# ML estimates for real and hypothetical materials

With ML-r2SCAN+rVV10, we obtain for Pb4AgTlCl10 (I4/mcm, #140) a m*_DOS,h of 6.0 m_0.
With ML-r2SCAN+rVV10, we obtain for UMg2Li3S6 (C2/m, #12) a m_e* along c of 6.1 m_0.
With ML-r2SCAN, we obtain for Ga3Cd3SbS10 (P21/m, #11) (evaluated at temperature T = 300 K) a 4ph percentage of the scattering rate of heat-carrying modes of 14.6.
With ML-r2SCAN+U, we obtain for CrScF5 (Imma, #74) a minimal lattice thermal conductivity (k_min) of 1.14 W/(m·K).
With ML-r2SCAN, we obtain for Sn3In4O12 (P1, #1) a ΔE(VB1–VB2) of 0.012 eV.
Calculations on BiBa2Cs2As (P4mm, #99) with ML-r2SCAN+SOC yield a spin splitting of the conduction band of 0.0 meV.
Calculations on Sn7Ni5 (I4mm, #107) with ML-r2SCAN yield a free-carrier plasma energy without interband screening of 3.87 eV.
Calculations on Mn2FeBiO6 (Pmc21, #26) with ML-r2SCAN+U+rVV10 yield a min(E_non-FM) − E_FM of -80 meV per magnetic atom.
Calculations on Ba5Ga2Bi (I4/mcm) with ML-r2SCAN yield a transverse elastic wave velocity v_t of 1.53 km/s.
With ML-r2SCAN, we obtain for Ag2S2O7 (P21/c, #14) an electron DOS mass m_de of 0.51 m_0.
With ML-r2SCAN+U shifted to the HSE06 gap, we obtain for Mn2SeSCl2O8 (P212121, #19) a refractive-index anisotropy at 589 nm of 0.060.
With ML-r2SCAN, we obtain for CuSnO3 (P-1) an average phonon frequency of 354 cm-1.